Estimated by a model fitted to DFT

* HfZrO4 (space group Pc), As on Hf's site next to interstitial H, an ordered alloy: estimated HSE06 (remark: shallow levels aren't counted) transition level above valence band (+2/0) 3.17 eV
* HfSiO4 (space group I41/amd), Al on Hf's site next to Na on Si's site: ML-predicted HSE06 binding energy (positive if they attract) (between neutral defects) 2.23 eV
* polar orthorhombic HfO2 (space group Pca2_1), Be in an interstitial position complexed with Be in an interstitial position: ML-HSE06 binding energy (positive if they attract) (between neutral defects) 0.49 eV
* CaF2 (space group Fm-3m), Br migration by the vacancy mechanism, fluorite-type, on F's site, paired with a vacancy of F, charge +1: estimated r2SCAN migration barrier 1.72 eV
* GaN, I–vacancy pair moving on the N sublattice, triply positive: ML-estimated HSE06 migration barrier 4.17 eV
* zinc-blende BAs (space group F-43m), diffusion of interstitial Pd, net charge 0: ML-r2SCAN migration barrier 1.08 eV
* low quartz (SiO2), Si self-interstitial complexed with a Be substitutional on Si: ML-predicted HSE06 binding energy (positive if they attract) (Be_Si(-2) + Si_i(0) → Be_Si–Si_i(-2)) 1.34 eV
* h-BN, Si substitutional on N complexed with a C substitutional on B: ML-HSE06 binding energy (positive if they attract) (C_B(+1) + Si_N(-1) → C_B–Si_N(0)) 3.06 eV
* tetragonal SrTiO3, vanadium in an interstitial position complexed with a La substitutional on Sr: ML-HSE06 (remark: shallow levels aren't counted) transition level above valence band (+2/+1) 2.97 eV
* In2O3 (space group Ia-3), Nb migration by the vacancy mechanism, bixbyite, on In's site, paired with a vacancy of In, charge -3: estimated r2SCAN migration barrier 2.83 eV
* C (space group Fd-3m), In on C's site next to interstitial H: ML-HSE06 (remark: shallow levels aren't counted) transition level above valence band (-1/-2) 4.99 eV
* wurtzite AlN (space group P63mc), Ca on Al's site next to interstitial N: estimated HSE06 binding energy (positive if they attract) (Ca_Al(-1) + N_i(-1) → Ca_Al–N_i(-2)) -0.19 eV